Surrogate-model predictions

compound; theory; remark; result
Pm-3m LuMg(100) on I41/amd Mo2N(101); ML-estimated r2SCAN+rVV10; -; work per unit area to separate the interface into two free surfaces 4.07 J/m2
tetragonal V3B2(110)/hexagonal Zn(0001); ML-estimated r2SCAN+rVV10; -; work per unit area to separate the interface into two free surfaces 3.5 J/m2
cubic Ir3Ge7(110)/spinel MgSc2S4(110); ML-estimated r2SCAN+rVV10; this method failed a lab check: work of separation; work per unit area to separate the interface into two free surfaces 1.03 J/m2
cubic Gd2O3(110)/perovskite YScO3(100); ML-estimated r2SCAN+rVV10; -; work per unit area to separate the interface into two free surfaces 1.96 J/m2
rock-salt PaN(100)/L21 Co2FeAl(100); ML-estimated r2SCAN+rVV10; -; work per unit area to separate the interface into two free surfaces 4.09 J/m2
Pnma PtGe(001) on R-3m TlBiS2(01-12); ML-estimated r2SCAN+rVV10; this method failed a lab check: work of separation; work per unit area to separate the interface into two free surfaces 0.94 J/m2
bcc W(111)/hexagonal Tm(10-10); ML-estimated r2SCAN+rVV10; -; work per unit area to separate the interface into two free surfaces 3.79 J/m2
interface between Ta(110) and tungsten carbide-structured TaN(10−10); ML-estimated r2SCAN+rVV10; this method has passed no lab check, and failed one on pairs that react; reversible work per unit area to separate the interface into two free surfaces 4.15 J/m2
cubic YSb(100)/TiO2(110) (P42/mnm); ML-estimated r2SCAN+rVV10; this method failed a lab check: work of separation; work per unit area to separate the interface into two free surfaces 0.99 J/m2
cubic InAs(110)/rhombohedral KTbS2(10-14); ML-estimated r2SCAN+rVV10; -; work per unit area to separate the interface into two free surfaces 0.44 J/m2
cubic ZnSe(100)/cubic SrN2O6(100); ML-estimated r2SCAN+rVV10; -; work per unit area to separate the interface into two free surfaces 0.33 J/m2
orthorhombic Na3AgO2(110)/tetragonal ZnSiAs2(101); ML-estimated r2SCAN+rVV10; -; work per unit area to separate the interface into two free surfaces 1.1 J/m2